Rough figures, taken from calculations and perturbed at random.

What does approximate r2SCAN+rVV10 give for the work per unit area to separate the interface into two free surfaces of rhombohedral Sb(01-15)/monoclinic V2O5(001) (remark: this method failed a lab check: work of separation)? 0.5 J/m^2.
Approximate r2SCAN+rVV10 | tetragonal ZrH2(101)/tetragonal CuGaSe2(101) (remark: this method failed a lab check: work of separation) | work per unit area to separate the interface into two free surfaces | 1.34 J/m^2
The approximate r2SCAN+rVV10 value of the work per unit area to separate the interface into two free surfaces for cubic Nb3Sn(111)/trigonal TiSe2(0001) is 2.17 J/m^2.
Evaluating the work per unit area to separate the interface into two free surfaces for Fd-3m LaRh2(100) on Pa-3 RuS2(100) (remark: this method failed a lab check: work of separation) with approximate r2SCAN+rVV10 gives about 3.28 J/m^2.
The predicted work per unit area to separate the interface into two free surfaces for cubic ZrB12(110)/cubic RuAl(110), using approximate r2SCAN+rVV10, is about 4.69 J/m^2.
As for hexagonal CdSe(11-20)/tetragonal NbO2(101), the work per unit area to separate the interface into two free surfaces with approximate r2SCAN+rVV10 comes out at about 0.24 J/m^2.
Evaluating the work per unit area to separate the interface into two free surfaces for rhombohedral Ba3Nb2O8(01-15)/hexagonal K3P(10-11) with approximate r2SCAN+rVV10 gives about 0.97 J/m^2.
We report the approximate r2SCAN+rVV10 work per unit area to separate the interface into two free surfaces for tetragonal PbTiO3(100)/hexagonal WS2(0001) as 0.64 J/m^2.
In the case of P21/m MoTe2(001) on Pm-3m SrTiO3(110) (remark: this method failed a lab check: work of separation), the work per unit area to separate the interface into two free surfaces from approximate r2SCAN+rVV10 is 0.4 J/m^2.
In the approximate r2SCAN+rVV10 description of the N-ended Ti3AlN(001) (antiperovskite type)–Sr(111) interface, the reversible work per unit area to separate the interface into two free surfaces is 1.76 J/m^2.
For the work per unit area to separate the interface into two free surfaces for I41md NbP(001) on Pbcn BiVO4(010) (remark: this method failed a lab check: work of separation), the approximate r2SCAN+rVV10 value is 2.81 J/m^2.
With exchange and correlation described by approximate r2SCAN+rVV10, the work per unit area to separate the interface into two free surfaces for P63/mmc Pm(0001) on Cmcm SrSn(001) is about 1.45 J/m^2.
For orthorhombic Ag2SeO4(001)/rhombohedral RbHoO2(0001), the work per unit area to separate the interface into two free surfaces expected from approximate r2SCAN+rVV10 is 0.5 J/m^2.
In this work, the work per unit area to separate the interface into two free surfaces for cubic LuMg(100)/4H SiC(11-20) (remark: this method failed a lab check: work of separation) at the approximate r2SCAN+rVV10 level is about 3.39 J/m^2.
Within the approximate r2SCAN+rVV10 approximation, the work per unit area to separate the interface into two free surfaces for cubic Xe(111)/monoclinic Ta2O5(100) takes the value about 0.20 J/m^2.
For trigonal SnS2(0001)/tetragonal Zr3GeO8(101), we find the approximate r2SCAN+rVV10 work per unit area to separate the interface into two free surfaces to be 0.29 J/m^2.
We consider R3c BiFeO3(11-20) on P63/m Si3N4(10-10), for which the approximate r2SCAN+rVV10 work per unit area to separate the interface into two free surfaces is about 3.09 J/m^2.
If approximate r2SCAN+rVV10 is used for the SrHfO3(001) (orthorhombic perovskite type)–RuAl(110) interface (remark: this method failed a lab check: a work of adhesion's change between two substrates), the resulting reversible work per unit area to separate the interface into two free surfaces is about 1.0 J/m^2.
